LaMn2P2(0 0 1) surface (#139) by an ML model of the study of adsorption in HSE06+D4 (starting from r2SCAN's structures) → adsorption energy of hydrogen from HSE06 with the D4 dispersion correction -0.7 eV